# Properties predicted by machine learning for materials that may not exist (not simulated directly)

ML-HSE06 run on C9H6Cl4P4O2 [P-1] finished: predicted bandgap = 4.4 eV
ML-r2SCAN run on amorphous ZrO2 with an AlY metal gate, interfacial oxygen 4.5 nm⁻² (remark: a learned potential made the glass; this method failed a lab check) finished: WF_eff = 3.5 eV
ML-HSE06 run on triclinic La11V2Cu3Te9O14 [P-1] finished: optical permittivity ε_opt = 7.1
ML-r2SCAN run on hexagonal Zr3InIrPtAl3 [P-6] finished: incompressibility = 145 GPa
an ML model of a dielectric-dependent hybrid + SOC run on LaxBi1−xLuO3 (x = 0.5)/YLuO3 interface, strained to SrSnO3 (001) (remark: this method failed a lab check) finished: valence band offset of La0.5Bi0.5LuO3 with respect to YLuO3 = 0.5 eV
ML-r2SCAN run on cubic palladium [Fm-3m], dilute Ga dopant finished: heat of solution with respect to the pure elemental solute = -2.0 eV
ML-r²SCAN+rVV10 run on tetragonal Rb2CaSnI6 [P4/mmm] finished: electron band mass = 0.23 m_e
ML-r²SCAN with hybrid band edges run on GaN covered by amorphous Ti0.8Al0.2O1.9 (remark: a learned potential made the glass; this method failed a lab check) finished: electron tunneling barrier = 0.8 eV
ML-r²SCANh run on La2ScCrS6 [P21/c] finished: predicted bandgap = 2.1 eV
ML-r²SCAN+rVV10 with HSE06 band edges run on hexagonal NbN(10-10)/Pb3O4(100) interface (remark: this method failed a lab check) finished: Schottky barrier to the conduction band = 0.0 eV
ML-r2SCAN run on tetragonal Ba2MnCu3Sb4 [P-4m2] finished: predicted bandgap = 0.0 eV
ML-r²SCAN+rVV10 with HSE06 band edges run on V(110)/BaSrTi2O6(110) [perovskite (100)] interface (remark: this method failed a lab check) finished: Schottky barrier to the conduction band = 0.2 eV
ML-r2SCAN run on amorphous (In2O3)0.429(SnO2)0.486(ZnO)0.086 (remark: a learned potential made the glass) finished: total dielectric constant (electronic + ionic) = 16
ML-r²SCAN+rVV10 with HSE06 band edges run on SiO2(0001) (quartz structure) covered by Cu(111) finished: Schottky barrier to the conduction band = 2.6 eV
ML-r2SCAN run on tetragonal CaIr2Ge2 [I4/mmm] finished: α_V/3 at 300 K = 9 10⁻⁶/K
ML-r²SCANh run on Ba3Sr3Ca2S4O4 [P-4m2] (remark: without LO-TO splitting) finished: maximum zone-center phonon frequency (no LO-TO splitting) = 438 cm⁻¹
ML-r²SCAN+rVV10 run on monoclinic Cd16Te4Se9O3 [Cm] finished: electron band mass = 0.11 m_e
ML-r2SCAN run on amorphous Co50Zr22P28 (remark: a learned potential made the glass; the modulus is about 15% above a fully relaxed glass's) finished: E = 167 GPa
ML-r²SCAN with HSE06 band edges run on orthorhombic MgHf2O5 [Cmcm], bromine substituting for oxygen, under the most favorable growth conditions for the defect (remark: further charges may be stable) finished: defect formation energy with E_F halfway between the VBM and CBM = 0.2 eV
ML-r²SCAN+rVV10 run on SnTe(100) deposited on PrSF(001), fit 2 (remark: this method failed a lab check) finished: work of separation W_sep = 0.4 J/m²
ML-HSE06 + SOC run on Mg0.125Zn0.875O/AlN on ZnO(10−10) (remark: this method failed a lab check) finished: conduction band offset of AlN with respect to Mg0.125Zn0.875O = 1.3 eV
ML-HSE06 run on NaHoO2 [R-3m] (remark: 4f levels left out) finished: predicted bandgap = 5.9 eV
ML-r2SCAN run on Lu3Ir on amorphous ZrO2 (remark: a learned potential made the glass; this method failed a lab check) finished: WF_eff = 3.6 eV
ML-r²SCAN with hybrid band edges run on GaN covered by amorphous Zr0.8B0.2O1.63N0.18 (remark: a learned potential made the glass; this method failed a lab check) finished: electron tunneling barrier = 1.4 eV
ML-r²SCAN+rVV10 run on (0001) trigonal CsHf2PBi2 surface [P-3m1] finished: specific surface energy = 0.4 J/m²
ML-r²SCAN with HSE06 band edges run on orthorhombic magnesium selenate [Pnma], ruthenium substituting for magnesium (remark: further charges may be stable) finished: (0/-) thermodynamic transition level above the valence band edge = 5.0 eV
an ML model of a dielectric-dependent hybrid + SOC run on BaxPb1−xHfO3 (x = 0.5)/CaHfO3 interface, strained to Sr0.5Ca0.5GeO3 (001) (remark: this method failed a lab check) finished: conduction band offset of CaHfO3 with respect to Ba0.5Pb0.5HfO3 = 2.1 eV
ML-r2SCAN run on monoclinic NaY(PO4)F [C2/m] finished: electron band mass = 0.6 m_e
ML-r²SCAN with hybrid band edges run on In2AsP covered by amorphous Si0.9Ga0.1O1.42N0.35 (remark: a learned potential made the glass; this method failed a lab check) finished: electron tunneling barrier = 4.1 eV
ML-HSE06 run on tetragonal Li2SrOs2O7 [I4/mmm] finished: predicted bandgap = 1.9 eV
ML-r²SCAN+rVV10 run on AgBi [Pm-3m], (210) surface finished: workfunction = 4.3 eV
ML-r2SCAN run on Y5Sn3 [C2/m] finished: predicted bandgap = 0.0 eV